A fitted model's guesses for materials that may not exist:

ML-r2SCAN+U run on Sc2AlVO6 (R3) finished: bulk modulus = 203 GPa
ML-DFT (r2SCAN) run on cubic Ni1 Ru1 (Pm-3m), Ni and Ru on each other's sites, charge: 0 finished: energy required to interchange two atoms on nearby lattice sites = -0.08 eV
ML-hybrid DFT (HSE06) run on La4NbN5 (I4) finished: estimated band gap = 0.00 eV
ML-r2SCAN+rVV10 with HSE06 band edges run on Ir(100)–ML GeSe interface (remark: this method failed a lab check) finished: barrier height Φ_Bn = 0.72 eV
ML-r2SCAN+rVV10 run on tetragonal Au1 Cr1 Pt2 (P4/mmm), (001) surface plane finished: work function φ = 5.06 eV
ML-DFT (r2SCAN) run on amorphous SiO2/HfO2 with an oxide layer of 50% Ge and 50% W (remark: a learned potential made the glass; this method failed a lab check; the HfO2 is largely crystalline) finished: threshold-voltage change (ΔV_TH) = -0.198 V
an ML model of a dielectric-dependent hybrid with spin–orbit coupling run on junction between KTaxSb1−xO3 (x = 0.5) and BaHfxTi1−xO3 (x = 0.75), (001) orientation, at the in-plane lattice constant of KTaO3 (remark: this method failed a lab check) finished: valence-band offset (KTa0.5Sb0.5O3 minus BaHf0.75Ti0.25O3) = -0.36 eV
ML-DFT (r2SCAN) run on hexagonal Cu1 Fe3 Zr2 (P6_3/mmc), Cu and Zr on each other's sites, charge: 0 finished: energy required to interchange two atoms on nearby lattice sites = 1.19 eV
ML-r2SCAN+rVV10 with HSE06 band edges run on Co(0001)/NaTaO3(010) interface finished: barrier height Φ_Bn = 0.40 eV
ML-r2SCAN on a learned potential's paths run on tetragonal Co1 Mg1 Ru2 (I4/mmm), vacancy-mediated ruthenium self-diffusion, path: the easiest finished: migration barrier E_m = 1.80 eV
ML-DFT (r2SCAN) run on GaInAl2 (I4/mmm), (111) surface finished: work function φ = 4.05 eV
ML-r2SCAN+rVV10 run on Pbam PbZrO3(011) on I4122 CdAs2(100) (remark: this method failed a lab check) finished: ideal work of separation = 0.78 J m⁻²
ML-DFT (r2SCAN) run on Ru3Ta on amorphous ZrO2 (remark: a learned potential made the glass; this method failed a lab check) finished: gate electrode EWF = 4.28 eV
ML-DFT (r2SCAN) run on tetragonal Ge1 Mg1 Nb2 O7 Ra1 (I-4c2) finished: static relative permittivity = 20.9
ML-DFT (r2SCAN) run on Ba3Sr6TeO9 (Pmm2) (remark: without LO-TO splitting) finished: highest optical phonon frequency at Γ = 498 cm^-1
ML-HSE06 with spin–orbit coupling run on junction between Si and InxAl1−xP (x = 0.1875), (001) orientation, at the in-plane lattice constant of GaAs (remark: this method failed a lab check) finished: conduction-band offset (In0.1875Al0.8125P minus Si) = 0.41 eV